Estimates for ideal, clean interfaces

* Zr₅Ge₃(101̄0)/LaScO₃(100) interface: estimated r²SCAN+rVV10 (remark: this method failed a lab check: work of separation) W_sep 2.3 J m-2
* La₁₀Si₈O₃(101̄0)/TaIr₃(111) interface: estimated r²SCAN+rVV10 W_sep 3.3 J m-2
* TaO₂(100)/BaBr₂(001) interface: estimated r²SCAN+rVV10 (remark: this method failed a lab check: work of separation) W_sep 0.6 J m-2
* SrCN₂(112̄0)/LaNbO₄(221̄) interface: estimated r²SCAN+rVV10 W_sep 0.9 J m-2